formula  symmetry  system  theory  remark  result
amorphous La55Hf45 oxide  -  -  ML-r²SCAN+rVV10  a learned potential made the glass  density 7.5 g/cm³
CaZn2Te3  Cc, #9  -  ML-r²SCAN+rVV10  -  mean lattice thermal conductivity with one isotope of each element at 300 K by the Boltzmann equation in r2SCAN 1.1 W/(m K)
Au5Bi4  I4/mmm, #139  -  ML-r2SCAN  -  energy of formation 0.1 eV/atom
Pa-3 PdSb2(100) on P21/m TiS3(001)  -  -  ML-r²SCAN+rVV10  this method failed a lab check  work of separation 0.3 J/m²
ML HfS2 supported on Ir(100)  -  -  ML-r²SCAN+rVV10 with HSE06 band edges  this method failed a lab check  electron barrier 0.7 eV
TiN(001) on Al2O3(11−20) (corundum structure)  -  -  ML-r²SCAN+rVV10 with HSE06 band edges  -  electron barrier 2.5 eV
La5AgS4  I4/m, #87  -  ML-r2SCAN  -  predicted band gap 0.0 eV
CsSr3SbO6  R-3c, #167  -  ML-r2SCAN  -  shear modulus 46 GPa
iridium containing dissolved iron at 450 kelvin  -  -  ML-r2SCAN  -  free energy of segregation to grain boundaries -0.2 eV
CaNb2O4  Pbcm, #57  N at the O position (N_{O}), in the growth that favours it most  ML-r²SCAN with HSE06 band edges  further charges may be stable  formation energy with Fermi level in mid gap 0.1 eV
thorium pyrophosphate  P2_1, #4  P vacancy (V_{P})  ML-r²SCAN with HSE06 band edges  further charges may be stable  transition level above valence band (+1/0) 2.3 eV
Al2TcO5  Cmcm, #63  Mg at the Al position (Mg_{Al})  ML-DD-RSH-CAM  further charges may be stable  transition level above valence band (0/-1) 1.6 eV
Fddd Sc2Te3(001) on P-6m2 MoP(0001), fit 3  -  -  ML-r²SCAN+rVV10  this method failed a lab check  work of separation 2.2 J/m²
amorphous gallium-arsenic-antimony-selenium (13 at.% Ga, 14 at.% As, 24 at.% Sb and 49 at.% Se)  -  -  ML-r²SCAN+D3  a learned potential made the glass  formation energy -0.2 eV/atom
LiGa(100)/Li2Te(110)  -  -  ML-r²SCAN+rVV10 with HSE06 band edges  this method failed a lab check  electron barrier 1.1 eV
Pd2Au5In  Pbam, #55  (110) surface plane  ML-r2SCAN  -  work function 4.8 eV
calcium indate  C2/c, #15  (10-1) surface plane, from the bulk band edges  ML-r2SCAN  -  ionization energy 5.9 eV
IrY  Pm-3m, #221  single Y ↔ Ir site swap, charge: 0  ML-r2SCAN  -  energy to exchange two nearby atoms 4.6 eV
ordered Zr0.5Ti0.5Tl2PoO6  P1, #1  -  ML-r2SCAN  -  energy of formation -1.7 eV/atom
Ni4Ga3Ge  R3, #146  (2-1-13) surface plane  ML-r2SCAN  -  surface energy 1.5 J/m2
interface between YRh5 and SiGe(110)  -  -  ML-r²SCAN with HSE06 band edges  this method failed a lab check  electron barrier 0.7 eV
a-In24.1Si11.7Lu1.9O62.3  -  -  ML-r²SCAN+rVV10  a learned potential made the glass  Young's modulus 94 GPa
ordered Rb2Hf0.25Zr0.75F6  F-43m, #216  (331) surface plane, from the bulk band edges  ML-HSE06  -  ionization energy 9.3 eV
amorphous aluminum-arsenic-antimony-selenium (3 at.% Al, 43 at.% As, 7 at.% Sb and 47 at.% Se)  -  -  ML-HSE06  a learned potential made the glass  predicted gap without tail states 2.0 eV